Estimates, from a fitted model

# ML-estimated optical refractive index
Ca₂Cu₂Ge₃H₄O₁₂ (P2₁/m) 1.76
BaFeGe2O6 1.83
Na₂H₂SO₅ 1.46
Cs₂CaH₄ 1.71
MgH₄(BrO)₂ 1.66